| Formula | Symmetry | System | Method | Remark | Result |
|---|---|---|---|---|---|
| Sr2CrMoO6 | C2/m | (111) surface, from the bulk band edges | ML-r2SCAN+U | - | VBM depth below vacuum 4.53 eV |
| Ca$_6$K$_2$Si$_4$O$_{15}$ | P2/c, No. 13 | antimony substitutional on oxygen | ML-r2SCAN with HSE06 band edges | further charges may be stable | ε(0/+) − E$_v$ 2.70 eV |
| Ga$_4$PdMg(111) slab | Cmcm, No. 63 | - | ML-DFT-r2SCAN | - | vacuum work function 4.14 eV |
| Be$_2$Ge$_2$As$_3$P(101) slab | C2, No. 5 | from the bulk band edges | ML-DFT-HSE06 | - | VBM depth below vacuum 5.41 eV |
| Cu (110)/1L-α-In$_2$Se$_3$ (octahedral In down) junction | - | - | ML-r2SCAN+rVV10 | - | unrelaxed W$_{sep}$ 1.42 J m⁻² |
| ThCuLaBaS$_5$ | Imm2, No. 44 | - | ML-DFT-r2SCAN | - | shear modulus G 30.4 GPa |
| CdBe$_2$Si$_3$S$_3$ | I-43m, No. 217 | - | ML-DFT-r2SCAN | - | estimated energy gap 1.32 eV |
| Tl (0001) on LaAlO$_3$ (10−10) | - | - | ML-r2SCAN+rVV10 with HSE06 band edges | - | n-type Schottky barrier 1.44 eV |